amorphous HfO$_{2}$/InW interface; ML-DFT (r2SCAN) (remark: a learned potential made the glass; this method failed a lab check); effective workfunction Φ$_{eff}$: 4.00 eV
amorphous ZrO$_{2}$/crystalline ZrAlC$_{2}$ interface; ML-DFT (r2SCAN) (remark: a learned potential made the glass; this method failed a lab check); effective workfunction Φ$_{eff}$: 3.66 eV
amorphous Al$_{2}$O$_{3}$/Ni$_{3}$W interface; ML-DFT (r2SCAN) (remark: a learned potential made the glass; this method failed a lab check); effective workfunction Φ$_{eff}$: 4.34 eV
amorphous HfO$_{2}$/BeNb interface, interfacial oxygen 2 nm⁻²; ML-DFT (r2SCAN) (remark: a learned potential made the glass; this method failed a lab check); effective workfunction Φ$_{eff}$: 3.76 eV
amorphous Al$_{2}$O$_{3}$/CrPt interface; ML-DFT (r2SCAN) (remark: a learned potential made the glass; this method failed a lab check); effective workfunction Φ$_{eff}$: 4.66 eV
CrTi on amorphous ZrO2; ML-DFT (r2SCAN) (remark: a learned potential made the glass; this method failed a lab check); effective workfunction Φ$_{eff}$: 3.77 eV
amorphous SiO$_{2}$/Pb$_{3}$Sn interface; ML-DFT (r2SCAN) (remark: a learned potential made the glass; this method failed a lab check); effective workfunction Φ$_{eff}$: 3.96 eV
amorphous HfO$_{2}$/largely disordered Tl$_{3}$Ni interface; ML-DFT (r2SCAN) (remark: a learned potential made the glass; this method failed a lab check); effective workfunction Φ$_{eff}$: 3.91 eV